According to ML-r2SCAN+rVV10, La(111) on NaCl(110) (rock salt structure) (remark: this method failed a lab check) has a work of separation of 0.62 J/m². According to ML-r2SCAN+rVV10, Mo(110) on KCl(001) (remark: this method failed a lab check) has a work of separation of 0.43 J/m². According to ML-r2SCAN+rVV10, In(101) on MoO2(100) (tugarinovite structure) (remark: this method failed a lab check) has a work of separation of 0.90 J/m². According to ML-r2SCAN+rVV10, Bi(0001) on MoSi-ended Mo3Si(001) (A15 structure) (remark: this method failed a lab check) has a work of separation of 1.58 J/m². At the ML-r2SCAN+rVV10 level, Al(111) on MoSi₂(101) (remark: this method failed a lab check) shows a work of separation of 2.46 J/m². According to ML-r2SCAN+rVV10, Ta(110) on SnO2(101) (rutile structure) (remark: this method failed a lab check) has a work of separation of 4.58 J/m². According to ML-r2SCAN+rVV10, Ni(111) on TaN-ended Ta2N(10−11) (ε-Fe2N structure) (remark: this method failed a lab check) has a work of separation of 3.41 J/m². At the ML-r2SCAN+rVV10 level, AgMg(110) on KCl(110) (remark: this method failed a lab check) shows a work of separation of 0.37 J/m². According to ML-r2SCAN+rVV10, Bi(0001) on N-terminated Ta₂N(11−21) (remark: this method failed a lab check) has a work of separation of 0.67 J/m². At the ML-r2SCAN+rVV10 level, Cu(001) on CaWO4(112) (scheelite structure) (remark: this method failed a lab check) shows a work of separation of 0.73 J/m². At the ML-r2SCAN+rVV10 level, Os(0001) on NiGe(210) (remark: this method failed a lab check) shows a work of separation of 3.34 J/m². At the ML-r2SCAN+rVV10 level, Co(0001) on Sc-terminated ScB₂(11−21) (remark: this method failed a lab check) shows a work of separation of 2.85 J/m². At the ML-r2SCAN+rVV10 level, Pt₃Sn(111) on V-terminated V₂AlC(0001) (remark: this method failed a lab check) shows a work of separation of 4.97 J/m². At the ML-r2SCAN+rVV10 level, Au(001) on ZrSi(111) (remark: this method failed a lab check) shows a work of separation of 2.78 J/m². According to ML-r2SCAN+rVV10, Sb(0001) on W₂C(101) (remark: this method failed a lab check) has a work of separation of 1.80 J/m². According to ML-r2SCAN+rVV10, Mo(110) on TiSi(210) (FeB structure) (remark: this method failed a lab check) has a work of separation of 4.18 J/m². According to ML-r2SCAN+rVV10, RuAl(110) on Al2SiO5(101) (andalusite structure) (remark: this method failed a lab check) has a work of separation of 0.93 J/m². According to ML-r2SCAN+rVV10, Cr(110) on C-terminated WC(0001) (remark: this method failed a lab check) has a work of separation of 6.59 J/m². According to ML-r2SCAN+rVV10, CoAl(110) on BaO-terminated BaZrO₃(001) (remark: this method failed a lab check) has a work of separation of 0.85 J/m². At the ML-r2SCAN+rVV10 level, Li(110) on BaF2(110) (fluorite structure) (remark: this method failed a lab check) shows a work of separation of 0.59 J/m². At the ML-r2SCAN+rVV10 level, Ag(001) on CuAlO₂(01−12) (remark: this method failed a lab check) shows a work of separation of 0.91 J/m². According to ML-r2SCAN+rVV10, Sr(111) on NbB(010) (remark: this method failed a lab check) has a work of separation of 1.78 J/m². According to ML-r2SCAN+rVV10, Cu(001) on VC(001) (remark: this method failed a lab check) has a work of separation of 2.47 J/m². According to ML-r2SCAN+rVV10, Mo(110) on HfN(110) (rock salt structure) (remark: this method failed a lab check) has a work of separation of 4.14 J/m².